Predictions of a model fitted to DFT for materials that may not exist (not calculations).

ML-r2SCAN+rVV10 with HSE06 band edges run on MnTiO3 (0001) [R-3] deposited on Na2Se (110) [Fm-3m] finished: VBO (film − the substrate) = -0.4 eV
ML-r2SCAN+rVV10 with HSE06 band edges run on CaO (100) [Fm-3m] deposited on BaSrTi2O6 (110) [I4mm] [perovskite (100)], lattice match 2 finished: VBO (film − the substrate) = 0.1 eV
ML-r2SCAN+rVV10 with HSE06 band edges run on SrH2 (100) [Pnma] deposited on Ca2Si (001) [Pnma] finished: VBO (film − the substrate) = -2.8 eV
ML-r2SCAN+rVV10 with HSE06 band edges run on Pnma YF3(101) on I-42d CuGaS2(110) finished: VBO (film − the substrate) = -5.6 eV
ML-r2SCAN+rVV10 with HSE06 band edges run on LiCl (100) [Fm-3m] deposited on CuBSe2 (110) [I-42d] finished: VBO (film − the substrate) = -2.7 eV
ML-r2SCAN+rVV10 with HSE06 band edges run on CaMnO3 (100) [Pnma] deposited on SiB3 (010) [Imma] finished: VBO (film − the substrate) = -1.3 eV
ML-r2SCAN+rVV10 with HSE06 band edges run on PrOCl (001) [P4/nmm] deposited on GaSb (110) [F-43m] (remark: 4f levels left out) finished: VBO (film − the substrate) = -3.3 eV
ML-r2SCAN+rVV10 with HSE06 band edges run on P-3m1 Cs2PtC2(10-10) on P42/mmc PtS(110), fit 3 finished: VBO (film − the substrate) = 1.1 eV
ML-r2SCAN+rVV10 with HSE06 band edges run on YScO3 (100) [Pnma] deposited on Ca2Nb2O7 (110) [Fd-3m] finished: VBO (film − the substrate) = -1.1 eV
ML-r2SCAN+rVV10 with HSE06 band edges run on LaOBr (001) [P4/nmm] deposited on CaCd2Sb2 (10-11) [P-3m1] finished: VBO (film − the substrate) = -4.2 eV
ML-r2SCAN+rVV10 with HSE06 band edges run on CaS (100) [Fm-3m] deposited on PbTe (110) [Fm-3m] finished: VBO (film − the substrate) = -1.2 eV
ML-r2SCAN+rVV10 with HSE06 band edges run on K2Se3 (110) [Cmc2_1] deposited on CaMg2As2 (0001) [P-3m1] finished: VBO (film − the substrate) = -1.0 eV
ML-r2SCAN+rVV10 with HSE06 band edges run on GdNbO4 (010) [C2/c] deposited on CuFeO2 (01-12) [R-3m] (remark: 4f levels left out) finished: VBO (film − the substrate) = -2.7 eV
ML-r2SCAN+rVV10 with HSE06 band edges run on PrAlO3 (11-20) [R-3c] deposited on BaTiO3 (11-20) [R3m] (remark: 4f levels left out) finished: VBO (film − the substrate) = 0.1 eV
ML-r2SCAN+rVV10 with HSE06 band edges run on SiO2 (10-10) [P3_221] deposited on CuGaSe2 (110) [I-42d], lattice match 2 finished: VBO (film − the substrate) = -3.5 eV
ML-r2SCAN+rVV10 with HSE06 band edges run on I4/mmm Na3PaF8(110) on Fddd Ag2SO4(011), fit 2 finished: VBO (film − the substrate) = -3.3 eV
ML-r2SCAN+rVV10 with HSE06 band edges run on InGaP2 (100) [P-4m2] [zincblende (110)] deposited on Mg2Sn (110) [Fm-3m], lattice match 2 finished: VBO (film − the substrate) = -1.0 eV
ML-r2SCAN+rVV10 with HSE06 band edges run on CaZrO3 (001) [Pnma] deposited on Na2HgO2 (110) [I4/mmm] finished: VBO (film − the substrate) = 0.0 eV
ML-r2SCAN+rVV10 with HSE06 band edges run on F-43m CdTe(110) on P21/c As2Se3(010) finished: VBO (film − the substrate) = 0.3 eV
ML-r2SCAN+rVV10 with HSE06 band edges run on La2O2Te (102) [I4/mmm] deposited on Cs2S3 (010) [Cmc2_1], lattice match 2 finished: VBO (film − the substrate) = 1.1 eV
ML-r2SCAN+rVV10 with HSE06 band edges run on CdSe (10-10) [P6_3mc] deposited on Ca2ZnN2 (001) [I4/mmm] finished: VBO (film − the substrate) = -1.2 eV
ML-r2SCAN+rVV10 with HSE06 band edges run on Sr3V2O8 (0001) [R-3m] deposited on IrF3 (0001) [R-3c] finished: VBO (film − the substrate) = -1.5 eV
ML-r2SCAN+rVV10 with HSE06 band edges run on SiSe2 (010) [Ibam] deposited on InSe (0001) [P6_3/mmc] finished: VBO (film − the substrate) = -0.6 eV
ML-r2SCAN+rVV10 with HSE06 band edges run on P6/mmm Li3N(11-20) on P-62m CaP(10-10) finished: VBO (film − the substrate) = -0.8 eV
ML-r2SCAN+rVV10 with HSE06 band edges run on P4/nmm Bi2OS2(001) on C2/m MnPS3(001) finished: VBO (film − the substrate) = 1.3 eV
ML-r2SCAN+rVV10 with HSE06 band edges run on SrF2 (111) [Fm-3m] deposited on Sr2ZnN2 (001) [I4/mmm] finished: VBO (film − the substrate) = -6.8 eV
ML-r2SCAN+rVV10 with HSE06 band edges run on MgTiO3 (0001) [R-3] deposited on Ba3P2O8 (0001) [R-3m] finished: VBO (film − the substrate) = -0.2 eV
ML-r2SCAN+rVV10 with HSE06 band edges run on P3121 Te(10-10) on Pnma TcP3(100) finished: VBO (film − the substrate) = 0.5 eV
ML-r2SCAN+rVV10 with HSE06 band edges run on I-42d MgGeP2(001) on Pnma SrZrO3(010) finished: VBO (film − the substrate) = 2.9 eV
ML-r2SCAN+rVV10 with HSE06 band edges run on NiPS3 (001) [C2/m] deposited on Gd3GaO6 (110) [Cmc2_1] (remark: 4f levels left out) finished: VBO (film − the substrate) = -0.6 eV
ML-r2SCAN+rVV10 with HSE06 band edges run on BaO (100) [Fm-3m] deposited on K3AuO (100) [Pm-3m] finished: VBO (film − the substrate) = -0.9 eV
ML-r2SCAN+rVV10 with HSE06 band edges run on LaSb5O12 (10-14) [R-3m] deposited on CdS (110) [F-43m] finished: VBO (film − the substrate) = -1.4 eV